# Properties predicted by machine learning for possibly hypothetical materials

ML-r2SCAN meta-GGA predicts that LaPtAl2 (Cmcm) has an estimated bandgap energy of 0.0 eV.
ML-r²SCAN with hybrid band edges predicts that amorphous La0.8Nb0.2O1.7 on Si (remark: a learned potential made the glass; this method failed a lab check) has an electron barrier height of 1.7 eV.
ML-r²SCAN+rVV10 with HSE06 band edges predicts that MgTe(10-10) contacted by hexagonal C(0001), lattice match 2 (remark: this method failed a lab check) has an n-type SBH of 1.7 eV.
ML-DFT (PBEsol) gives TaNi2Zn (P4/mmm) a room-temperature resistivity of 14 uOhm cm.
ML-r²SCAN+U gives Ba2Sr2Ta2O9 (P-3c1) a bulk modulus B of 104 GPa.
ML-r2SCAN meta-GGA predicts that BeV5InW (I4/mmm) has a formation energy per atom of 0.0 eV/atom.
ML-r2SCAN meta-GGA predicts that a crystalline V3Pb/amorphous Al2O3 stack (remark: a learned potential made the glass) has a work per unit area to separate the interface without relaxation of 1.6 J m-2.
ML-r2SCAN meta-GGA gives a crystalline TiAlN2/amorphous ZrO2 stack, with 2 interfacial O atoms per nm² (remark: a learned potential made the glass; this method failed a lab check) an eWF of 3.8 eV.
ML-r²SCAN+rVV10 with HSE06 band edges gives a Mg2Si(111)/Zr2N2S(0001) junction a VBO (film − the substrate) of 1.4 eV.
ML-r²SCAN+U gives Cr(SO4)F(100) (C2/c) an IP of 8.3 eV.
ML-r²SCAN+rVV10 with HSE06 band edges gives a K2S(110)/Rb2CaH4(001) junction a VBO (film − the substrate) of 0.5 eV.
ML-r²SCAN+U gives Sr2TbWO6 (C2/m) (remark: 4f levels left out) an estimated bandgap energy of 1.3 eV.
ML-r²SCAN+rVV10 gives Rh3AsSe7 (R3) a modulus of rigidity of 65 GPa.
ML-r²SCAN+rVV10 predicts that La4AuSe3(010) (P2/c) has a work function of 2.7 eV.
ML-r2SCAN meta-GGA gives TiMoGaC (P-3m1) a modulus of rigidity of 121 GPa.
ML-r²SCAN with HSE06 band edges predicts that the AlGaN2(000-1)/Hf2Ni interface (remark: this method failed a lab check) has an n-type SBH of 1.3 eV.